At the ML-r2SCAN+rVV10 level, Mo2TcSe3I (Pnma) shows a heat of formation of -0.52 eV atom⁻¹.
According to ML-r2SCAN+rVV10 with HSE06 band edges, Ag3PO4(110) (P-43n) on top of MoS2(0001) (P6_3/mmc) has a valence band step from MoS2 to Ag3PO4 of 0.02 eV.
According to ML-r2SCAN meta-GGA, a neutral Fe vacancy defect (Vac_{Fe}) in Sc8Fe8Pt7Rh (R-3m) (Fe-rich conditions) has an energy of formation of 1.10 eV.
At the ML-r2SCAN+rVV10 level, monolayer MoSe2 on RuO2(110) shows an unrelaxed W_sep of 0.42 J/m^2.
According to ML-r2SCAN meta-GGA, non-crystalline W0.61H0.39 (ρ = 1.435 g/cm³) (remark: a learned potential made the glass) has an ε(0) of 14.1.
At the ML-r2SCAN meta-GGA level, a (011)-oriented surface of Zn8Cr5Pd6Au4Se12 (Pmma) shows a surface energy per unit area of 0.68 J/m^2.
According to ML-r2SCAN with HSE06 band edges, YIr on Si(001), with segregated Ca (remark: this method failed a lab check) has a Schottky barrier height for electrons of 0.25 eV.
According to ML-HSE06 + spin-orbit coupling, In0.75Ga0.25As0.8125Sb0.1875/GaSb on GaSb(001) (remark: this method failed a lab check) has a valence band step from GaSb to In0.75Ga0.25As0.8125Sb0.1875 of -0.37 eV.
According to ML-r2SCAN meta-GGA, Y3InTe6 (C2/m) has a valence-band hole effective mass of 0.49 m_0.
At the ML-r2SCAN meta-GGA level, RaRuF6 (R-3m) shows an electron effective mass of 25.9 m_0.
At the ML-r2SCAN meta-GGA level, the interface between Ti2AlC and 3C-SiC(110) shows an interface energy E_int of 0.49 J/m^2.
According to ML-r2SCAN meta-GGA, a (12-31)-oriented surface of Y3Hf2N4 (P-3m1) has a surface energy per unit area of 1.29 J/m^2.
At the ML-r2SCAN+rVV10 level, non-crystalline In0.42Hf0.29Ga0.2Al0.09O1.65 (remark: a learned potential made the glass) shows a volumetric mass density of 7.09 g/cm³.
According to ML-r2SCAN, with HSE06's ε∞, MgFeGaO4 (Imma) has a static relative permittivity of 12.2.
According to ML-r2SCAN+rVV10, amorphous Hf73Mo27 oxide (remark: a learned potential made the glass) has a Young's modulus E of 111 GPa.
According to ML-PBEsol + spin-orbit coupling, LiTaB3 (R-3m) has a bulk resistivity at room temperature of 18.3 uOhm cm.
At the ML-r2SCAN+U level, MgMnAu2O6 (C2/c) shows a valence-band hole effective mass of 4.2 m_0.
At the ML-HSE06 hybrid DFT level, non-crystalline Te0.83Ge0.09Sb0.08 (remark: a learned potential made the glass) shows a predicted band gap Eg excluding band-tail states of 1.15 eV.
At the ML-r2SCAN meta-GGA level, ScZrAg6 (Pmm2) shows a plasma frequency of 3.74 eV.
According to ML-r2SCAN meta-GGA, WTc (Fd-3m) has an orientation-averaged linear expansion coefficient α(300 K) of 5.5 ppm/°C.
At the ML-DD-RSH-CAM level, interstitial H in Ba3Sb2O (Pbam) (remark: further charges may be stable) shows a (+/0) defect level above the top of the valence band of 0.81 eV.
According to ML-r2SCAN meta-GGA, Fe3Ni3Ag6P4 (C2) has a predicted bandgap energy of 0.00 eV.
According to ML-r2SCAN with HSE06 band edges, the interface between Fe3Si and Si(111), with segregated Sn (remark: this method failed a lab check) has a Schottky barrier height for electrons of 0.37 eV.
According to ML-r2SCAN+U, Al3CrO6 (I-4m2) has a bulk modulus of 227 GPa.